Calculated results with some random noise added

approximate HSE predicts that the Mg_Hf–Sc_Hf complex in ordered Hf0.5Zr0.5O2 [Pc] (ordered alloy) (remark: the host may rearrange around Mg_Hf–Sc_Hf(+1); the host may rearrange around Mg_Hf–Sc_Hf(0)) has a transition level above valence band (+1/0) of 0.91 eV. approximate HSE gives the C_O–Li_Ga complex in monoclinic Ga2O3 (remark: C_O–Li_Ga(-2) has rearranged away from the named sites) a binding energy (positive if they attract) (C_O(0) + Li_Ga(-2) → C_O–Li_Ga(-2)) of -0.28 eV.